Predictions of a model fitted to DFT for materials that may not exist (not calculations):

| Compound | Symmetry | Method | Efficiency of an ideal solar cell 0.5 μm thick by direct absorption [%] |
|---|---|---|---|
| AlF₂Cl | Amm2, #38 | ML-r2SCAN+rVV10 shifted to the HSE06 gap | 0 |
| In₂CdGeO₆ | P1, #1 | ML-r2SCAN+U shifted to the HSE06 gap | 3 |
| AlIrTaLi | F4̄3m, #216 | ML-r2SCAN shifted to the HSE06 gap | 12 |
| U₃PtCs₂O₁₂ | R3̄m, #166 | ML-r2SCAN shifted to the HSE06 gap | 3 |
| Sc₃LuO₆ | I2₁2₁2₁, #24 | ML-r2SCAN shifted to the HSE06 gap | 0 |
| ZrBe₂GeN₄ | I4̄2m, #121 | ML-r2SCAN shifted to the HSE06 gap | 0 |
| C13H14ClAs5 | P-1 | ML-r2SCAN+rVV10 shifted to the HSE06 gap | 1 |
| NbSr₆O₈ | Fm3̄m, #225 | ML-r2SCAN shifted to the HSE06 gap | 15 |
| Ho3NTe3 | C2/c | ML-r2SCAN shifted to the HSE06 gap | 19 |
| Ba₁₀Te₈SeS | Immm, #71 | ML-r2SCAN+rVV10 shifted to the HSE06 gap | 8 |
| CrInTeO₆ | P321, #150 | ML-r2SCAN shifted to the HSE06 gap | 0 |
| C₁₇H₁₂ClN₃O₅ | P1̄, #2 | ML-r2SCAN+rVV10 shifted to the HSE06 gap | 2 |
| Gd₂BaK₂O₅ | R3m, #160 | ML-r2SCAN shifted to the HSE06 gap | 0 |
| CaBaPF | R3m, #160 | ML-r2SCAN+rVV10 shifted to the HSE06 gap | 16 |
| KCl | Pm3̄m, #221 | ML-r2SCAN+rVV10 shifted to the HSE06 gap | 0 |
| SnRb₂As₂ | Ibam, #72 | ML-r2SCAN+rVV10 shifted to the HSE06 gap | 21 |
| NaY4In5TeO13 | C2/c | ML-r2SCAN shifted to the HSE06 gap | 9 |
| Zn₃Sr₂Ba₂GeP₆ | Cmc2₁, #36 | ML-r2SCAN+rVV10 shifted to the HSE06 gap | 15 |
| BiAcOS₂ | P4/nmm, #129 | ML-r2SCAN shifted to the HSE06 gap+SOC | 26 |
| K3RhO3 | Cmcm | ML-r2SCAN shifted to the HSE06 gap | 5 |
| NiMg₁₄SrO₁₆ | Pmmm, #47 | ML-r2SCAN+U shifted to the HSE06 gap | 0 |
| RaSr2Ca3PaVTe9 | R-3c | ML-r2SCAN+rVV10 shifted to the HSE06 gap | 21 |
| C₁₅H₁₂N₂OS | P1̄, #2 | ML-r2SCAN+rVV10 shifted to the HSE06 gap | 1 |
| Mo₂GaNaO₈ | P1, #1 | ML-r2SCAN shifted to the HSE06 gap | 0 |
| Sc₂Y₂BaO₇ | C2, #5 | ML-r2SCAN shifted to the HSE06 gap | 0 |
| CdNiSe₂O₆ | P1, #1 | ML-r2SCAN+U shifted to the HSE06 gap | 0 |
| VMnMg₁₀CeTeO₁₈ | P3̄1c, #163 | ML-r2SCAN+U shifted to the HSE06 gap | 10 |
| Ni3P2S8 | P-3m1 | ML-r2SCAN+rVV10 shifted to the HSE06 gap | 12 |
| ZrSrSeO₆ | P3̄1c, #163 | ML-r2SCAN shifted to the HSE06 gap | 0 |
| Ra₂CuP₂O₈ | C2/m, #12 | ML-r2SCAN shifted to the HSE06 gap | 0 |
| C₄H₁₂At₄Se₂Te | P2₁/c, #14 | ML-r2SCAN+rVV10 shifted to the HSE06 gap | 20 |
| Y₂SrS₄ | P2, #3 | ML-r2SCAN+rVV10 shifted to the HSE06 gap | 2 |